Every entry in this file is a machine-learned estimate of what the listed functional would return, not a calculated or measured result. Some random noise has been added.

With the surrogate HSE06 functional, the sequential binding energy (energy with which the preformed neutral cluster holds one further neutral interstitial) for Ge containing a single Pt interstitial attached to a vacancy with three Te on neighbouring lattice sites works out to 1.6 eV.
The surrogate HSE06 prediction for the binding energy (separated minus paired, all defects neutral) of the V_Ge defect immediately neighbouring one Br atom in place of a host Ge atom in SiGe is 2.85 eV.
For reference, the surrogate HSE06 neutral complex binding energy for the Cu interstitial immediately neighbouring a substitutional In atom in germanium is 1.0 eV.
For a system consisting of the dopant-decorated vacancy CV in silicon after capturing interstitial Au, the surrogate HSE06 attachment energy (one extra neutral interstitial joining a neutral cluster, positive if bound) is 5.8 eV.
The surrogate HSE06 prediction for the interstitial trapping energy (energy before capture minus energy after, neutral charge states throughout) of the N3V cluster in germanium with interstitial Cu attached is about 2.54 eV.
For a system consisting of Si (Fd-3m) with interstitial Hf sitting right next to the Nb interstitial, the surrogate HSE06 pair binding strength (energy by which the neutral pair lies below its separate neutral constituents) is 1.29 eV.
Result for an extra Zn atom between lattice sites and C at a site normally held by Ge in adjacent positions in the SiGe (F-43m) lattice, surrogate HSE06 level, defect-pair binding energy (all species neutral, positive for attraction): 0.8 eV.
For one Ta atom in place of a host Ge atom immediately neighbouring Co on the Ge sublattice in germanium (remark: all defects neutral), surrogate HSE06 gives the defect-defect binding energy as about 1.8 eV.
The surrogate HSE06 neutral complex binding energy for a pair of adjacent defects in SiGe, ordered as zinc blende (the real alloy is random) comprising an extra Pd atom between lattice sites and the C_Si substitutional defect is -0.09 eV.
For the pair binding energy (energy of the isolated neutral defects minus that of the neutral pair) for Zn occupying one Si site in the first coordination shell of a substitutional Hf atom in silicon, the surrogate HSE06 value is about 0.7 eV.
When germanium containing the Ni interstitial attached to a monovacancy with three Ga substituted in its first shell (remark: all defects neutral) is treated with surrogate HSE06, the interstitial trapping energy is 2.73 eV.
